Calculated results with some random noise added

## monoclinic HfO2 in P21/c, Si occupying one Hf site next to substitutional Ta on the Hf site
approximate HSE06 results
E_B (neutral): 0 eV